Surrogate-model predictions

{"formula": "monoclinic HfO2", "sg": "P2_1/c, No. 14", "case": "(Mn_Hf + H_i) complex", "xc": "ML-HSE06", "remark": "shallow levels aren't counted", "trap level E_t − E_v (-1/-2) [eV]": 4.47}
{"formula": "zincblende CdTe", "case": "(N_Te + O_i) complex", "xc": "ML-HSE06", "binding energy of the complex (positive if bound) for neutral defects [eV]": 0.91}
{"formula": "cubic O3Sc2", "sg": "Ia-3, No. 206", "case": "(C_O + Mg_Sc) complex", "xc": "surrogate HSE06", "remark": "shallow levels aren't counted", "trap level E_t − E_v (-2/-3) [eV]": 3.94}
{"formula": "HfO4Zr", "sg": "Pc, No. 7", "case": "(Li_Hf + Li_i) complex, ordered alloy", "xc": "estimated HSE06", "binding energy of the complex (positive if bound) for (Li_Hf-Li_i)^{-2} formed from Li_Hf^{-3} + Li_i^{+1} [eV]": 1.47}
{"formula": "wurtzite GaN", "sg": "P63mc", "case": "interstitial Ga next to interstitial Li", "xc": "ML-estimated HSE06", "remark": "shallow levels aren't counted", "trap depth E_c − E_t (+4/+2) [eV]": 1.66}
{"formula": "diamond cubic Si", "sg": "Fd-3m", "case": "interstitial C next to interstitial Co", "xc": "ML-HSE06", "binding energy of the complex (positive if bound) for (C_i-Co_i)^{0} formed from C_i^{-1} + Co_i^{+1} [eV]": 1.48}
{"formula": "3C-CSi", "case": "P interstitial migration, q = +2", "xc": "estimated r2SCAN", "migration barrier [eV]": 2.08}
{"formula": "2H-S2W", "sg": "P6_3/mmc, No. 194", "case": "(Be_W + Cl_S) complex", "xc": "ML-estimated HSE06", "binding energy of the complex (positive if bound) for E_F at midgap [eV]": 1.94}
{"formula": "β-Ga2O3", "case": "C interstitial migration, q = +2", "xc": "ML-predicted HSE06", "migration barrier [eV]": 1.31}
{"formula": "hexagonal BN", "case": "(Be_B + Br_N) complex", "xc": "ML-predicted HSE06", "remark": "shallow levels aren't counted", "trap level E_t − E_v (+1/-1) [eV]": 4.42}
{"formula": "CuAu-I ordered As2GaIn", "sg": "P-4m2, No. 115", "case": "(La_In + Lu_Ga) complex, ordered alloy", "xc": "estimated HSE06", "binding energy of the complex (positive if bound) for (La_In-Lu_Ga)^{0} formed from La_In^{0} + Lu_Ga^{0} [eV]": -0.08}
{"formula": "beta-N4Si3", "case": "(Al_Si + O_i) complex", "xc": "ML-predicted HSE06", "remark": "shallow levels aren't counted", "trap level E_t − E_v (0/-1) [eV]": 0.95}